Machine-learning estimates, not calculations

Crystal & Symmetry & System & Theory & Result \\
\hline
4H-silicon carbide & #186 & Pt-Se pair ($\mathrm{Pt_{Si}}$–$\mathrm{Se_{C}}$) & estimated HSE06 hybrid DFT & binding energy of the complex (energy released on pairing) for E$_{F}$ at the CBM 2.45 eV \\
silicon (Si) & - & Sc-Cl pair ($\mathrm{Sc_{Si}}$–$\mathrm{Cl_{i}}$) & surrogate HSE06 hybrid DFT & binding energy of the complex (energy released on pairing) for neutral defects 1.97 eV \\
2H-tungsten diselenide & - & In-vacancy pair ($\mathrm{In_{W}}$–$\mathrm{V_{W}}$) & estimated HSE06 hybrid DFT & binding energy of the complex (energy released on pairing) for $\mathrm{In_{W}}$′′ + $\mathrm{V_{W}}$′ → ($\mathrm{In_{W}}$–$\mathrm{V_{W}}$)′′′ 0.25 eV \\
α-quartz SiO2 & P3221 & Ag on Si's site next to Zr on Si's site & ML-predicted HSE06 hybrid DFT & binding energy of the complex (energy released on pairing) for E$_{F}$ at the CBM -0.06 eV \\
indium phosphide (InP) & - & Na-Cu pair ($\mathrm{Na_{In}}$–$\mathrm{Cu_{i}}$) & surrogate HSE06 hybrid DFT & binding energy of the complex (energy released on pairing) for E$_{F}$ at the CBM 0.97 eV \\
gallium arsenide (GaAs) & - & Cl-In pair ($\mathrm{Cl_{As}}$–$\mathrm{In_{Ga}}$) & ML-HSE06 hybrid DFT & binding energy of the complex (energy released on pairing) for $\mathrm{Cl_{As}}^{×}$ + $\mathrm{In_{Ga}}^{×}$ → ($\mathrm{Cl_{As}}$–$\mathrm{In_{Ga}}$)$^{×}$ 0.42 eV \\
hexagonal lanthanum oxide & #164 & Cl-Sn pair ($\mathrm{Cl_{O}}$–$\mathrm{Sn_{La}}$) & ML-HSE06 hybrid DFT & binding energy of the complex (energy released on pairing) for $\mathrm{Cl_{O}}^{•}$ + $\mathrm{Sn_{La}}$′′′ → ($\mathrm{Cl_{O}}$–$\mathrm{Sn_{La}}$)′′ 1.24 eV \\
monoclinic ZrO2 & P21/c & Si on Zr's site next to Sn on Zr's site & ML-estimated HSE06 hybrid DFT & binding energy of the complex (energy released on pairing) for $\mathrm{Si_{Zr}}^{•}$ + $\mathrm{Sn_{Zr}}^{×}$ → ($\mathrm{Si_{Zr}}$–$\mathrm{Sn_{Zr}}$)$^{•}$ 0.31 eV \\
aluminum nitride (AlN) & - & Al-site Zr paired with a vanadium interstitial defect & estimated HSE06 hybrid DFT & binding energy of the complex (energy released on pairing) for $\mathrm{Zr_{Al}}^{•}$ + $\mathrm{vanadium_{i}}^{•}$ → ($\mathrm{Zr_{Al}}$–$\mathrm{vanadium_{i}}$)$^{••}$ 0.03 eV \\
β-silicon nitride & - & Be-Ga pair ($\mathrm{Be_{Si}}$–$\mathrm{Ga_{N}}$) & ML-HSE06 hybrid DFT & binding energy of the complex (energy released on pairing) for $\mathrm{Be_{Si}}$′ + $\mathrm{Ga_{N}}^{•}$ → ($\mathrm{Be_{Si}}$–$\mathrm{Ga_{N}}$)$^{×}$ 3.67 eV \\
ordered Hf$_{0.5}$Zr$_{0.5}$O$_{2}$ & #7 & Ba-Ga pair ($\mathrm{Ba_{Hf}}$–$\mathrm{Ga_{Zr}}$), modeled as an ordered alloy & estimated HSE06 hybrid DFT & binding energy of the complex (energy released on pairing) for neutral defects 1.33 eV \\
α-alumina & #167 & Co-Cu pair ($\mathrm{Co_{i}}$–$\mathrm{Cu_{i}}$) & estimated HSE06 hybrid DFT & binding energy of the complex (energy released on pairing) for $\mathrm{Co_{i}}^{•••}$ + $\mathrm{Cu_{i}}^{••}$ → ($\mathrm{Co_{i}}$–$\mathrm{Cu_{i}}$)$^{•••••}$ -1.57 eV \\
α-quartz germanium dioxide & #152 & Br-Sr pair ($\mathrm{Br_{O}}$–$\mathrm{Sr_{Ge}}$) & ML-estimated HSE06 hybrid DFT & binding energy of the complex (energy released on pairing) for neutral defects 4.85 eV \\
gallium nitride (GaN) & - & F-Hf pair ($\mathrm{F_{N}}$–$\mathrm{Hf_{Ga}}$) & estimated HSE06 hybrid DFT & binding energy of the complex (energy released on pairing) for neutral defects 0.52 eV \\
cubic indium oxide & - & Lu-S pair ($\mathrm{Lu_{In}}$–$\mathrm{S_{O}}$) & ML-HSE06 hybrid DFT & binding energy of the complex (energy released on pairing) for $\mathrm{Lu_{In}}^{×}$ + $\mathrm{S_{O}}^{••}$ → ($\mathrm{Lu_{In}}$–$\mathrm{S_{O}}$)$^{••}$ 0 eV \\
beta-Ga2O3 & C2/m & Si on O's site next to interstitial Li & ML-estimated HSE06 hybrid DFT & binding energy of the complex (energy released on pairing) for Fermi level at the host's own trapped hole's level -1.62 eV \\
monoclinic HfO2 & P21/c & interstitial Cu next to interstitial Cu & estimated HSE06 hybrid DFT & binding energy of the complex (energy released on pairing) for neutral defects 1.31 eV \\
sinoite (disilicon dinitride oxide) & - & Mo-O pair ($\mathrm{Mo_{Si}}$–$\mathrm{O_{N}}$) & estimated HSE06 hybrid DFT & binding energy of the complex (energy released on pairing) for $\mathrm{Mo_{Si}}$′ + $\mathrm{O_{N}}$′ → ($\mathrm{Mo_{Si}}$–$\mathrm{O_{N}}$)′′ 1.06 eV \\
InGaZnO4 & P2/m & Mg on Zn's site next to Na on In's site, an ordered alloy & estimated HSE06 hybrid DFT & binding energy of the complex (energy released on pairing) for E$_{F}$ at the VBM 0 eV \\
2H-WS2 & P63/mmc & Ag on W's site next to interstitial K & estimated HSE06 hybrid DFT & binding energy of the complex (energy released on pairing) for $\mathrm{Ag_{W}}$′ + $\mathrm{K_{i}}^{•}$ → ($\mathrm{Ag_{W}}$–$\mathrm{K_{i}}$)$^{×}$ 0.73 eV \\
zincblende Si$_{0.5}$Ge$_{0.5}$ & - & Sb-Na pair ($\mathrm{Sb_{Si}}$–$\mathrm{Na_{i}}$), modeled as an ordered alloy & ML-estimated HSE06 hybrid DFT & binding energy of the complex (energy released on pairing) for $\mathrm{Sb_{Si}}^{•}$ + $\mathrm{Na_{i}}^{•}$ → ($\mathrm{Sb_{Si}}$–$\mathrm{Na_{i}}$)$^{••}$ -0.28 eV \\
cubic Y2O3 & Ia-3 & Sn on Y's site next to a vacancy of Y & surrogate HSE06 hybrid DFT & binding energy of the complex (energy released on pairing) for E$_{F}$ at midgap 1.07 eV \\